Estimates, from a fitted model

Columns: ML-estimated band gap [eV]; ML-estimated volume per atom [Å³]; ML-estimated static dielectric constant
DyTe0.8Se0.2F 1.62, 21.9, 15.0
Rb$_{2}$HoIO$_{2}$ 4.45, 25.5, 9.6
Be$_{2}$SeO 3.77, 11.70, 9.2
CdS$_{0.18}$Se$_{0.82}$ 1.78, 27.4, 9.7
RbYbSnS$_{4}$ 2.00, 26.9, 10.5
K$_{2}$La$_{4}$C$_{2}$O$_{11}$ 5.42, 15.04, 15.3
Sr$_{11}$Ti$_{9}$SnO$_{31}$ 3.32, 12.11, 204
Mg$_{3}$Nb$_{4}$Sn$_{2}$O$_{15}$ 3.14, 12.60, 29.2